cubic YP(100)/NaCl-type KI(100) interface by ML-r²SCAN+rVV10 → interface dipole 0.77 eV